Calculated results with some random noise added

InGaZnO4 [P2/m], Sn on the In site paired with a missing In atom, an ordered alloy
functional: approximate HSE06
binding energy (positive if they attract) (Fermi level at mid-gap): 0.98 eV

fluorite CaF2, single O atom replacing F in the first coordination shell of Y substituting for Ca
functional: approximate HSE06
remark: the host may rearrange around O_F–Y_Ca(-2)
transition level above valence band (0/-2): 9.73 eV

alpha-quartz SiO2, S on the O site paired with a missing O atom
functional: approximate HSE06
binding energy (positive if they attract) (S_O(0) + v_O(0) → S_O–v_O(0)): 0.7 eV

bixbyite In2O3 [Ia-3], substitutional Al on the In sublattice next to substitutional Al on the In sublattice
functional: approximate HSE06
binding energy for E_F pinned at the conduction band's bottom: -0.25 eV